Estimates from a network trained on simulations for possibly hypothetical materials.

Task: estimate the ML-r²SCAN result for orthorhombic Pr₃CoGe₂ [No. 62].
Answer: rigidity modulus 31.8 GPa

Q: What does ML-r²SCAN give for HfTiGe [P-62m]?
A: The predicted band gap is 0.00 eV.

Task: estimate the ML-r2SCAN+rVV10 result for an Ag(001)/BaF₂(110) (fluorite structure) stack (remark: this method failed a lab check).
Answer: W_sep 0.37 J/m2

Q: What does ML-r²SCAN give for triclinic Rb₃In(IO₃)₆ [No. 2]?
A: The high-frequency relative permittivity is 3.47.

Q: What does ML-r2SCAN+rVV10 with HSE06 band edges give for the point defect Sbᵢ in orthorhombic InAl₃Sb₄ [No. 25] (remark: further charges may be stable)?
A: The acceptor ionization energy (−/0) is 0.70 eV.

Task: estimate the ML-r2SCAN with HSE06 band edges result for the point defect Hᵢ in tetragonal Li₂MgGeS₄ [No. 121] (in the growth that favours it most) (remark: further charges may be stable).
Answer: formation energy with the Fermi level at midgap 1.54 eV

Task: estimate the ML-r2SCAN0 result for monoclinic PtPo₇O₁₆ [No. 5].
Answer: high-frequency relative permittivity 5.46

Q: What does ML-r²SCAN give for triclinic Na₅Sb(P₂O₇)₂ [No. 2]?
A: The hole effective mass is 9.9 m_e.

Task: estimate the ML-HSE06 + spin-orbit coupling result for Al0.1875Ga0.8125As/In0.9375Al0.0625P on InP(001) (remark: this method failed a lab check).
Answer: conduction band step from Al₀.₁₈₇₅Ga₀.₈₁₂₅As to In₀.₉₃₇₅Al₀.₀₆₂₅P 0.02 eV

Task: estimate the ML-r2SCAN+rVV10 result for MgB₄(001) on BaSnO₃(100) (remark: this method failed a lab check).
Answer: W_sep 2.69 J/m2

Task: estimate the ML-r2SCAN+rVV10 result for melt-quenched amorphous Se₀.₄₆Ge₀.₃₁As₀.₂₃ (remark: a learned potential made the glass).
Answer: formation energy per atom -0.09 eV atom⁻¹

Q: What does ML-r²SCAN give for orthorhombic ScTaB₃ [No. 63]?
A: The plasma energy is 4.47 eV.

Q: What does ML-r2SCAN+U give for triclinic Cs₂CrI(PO₄)₂(OH)₂ [No. 2]?
A: The hole effective mass is 13.6 m_e.

Q: What does ML-r2SCAN+rVV10 give for melt-quenched amorphous Ga₀.₆₃Sr₀.₃P₀.₀₄K₀.₀₃O₁.₃₆ (remark: a learned potential made the glass)?
A: The mass density is 4.65 g cm⁻³.

Q: What does ML-r2SCAN with HSE06 band edges give for TaIr3 on β-Ga2O3(001) (remark: this method failed a lab check)?
A: The Schottky barrier Φn is 0.53 eV.

Task: estimate the ML-r²SCAN result for the (103) facet of tetragonal Fe₄Ga₃Si [No. 139].
Answer: surface energy γ 1.40 J/m2